A fitted model's guesses (not first-principles results):

ML-r²SCAN predicts that Sr4Al8CuAg2 intermetallic (space group P-62m) has a permittivity at 633 nm (ε2) of 20.3. ML-r²SCAN gives RhAl3 intermetallic (space group Cmcm) an interband ε2 (2 eV) of 22.0.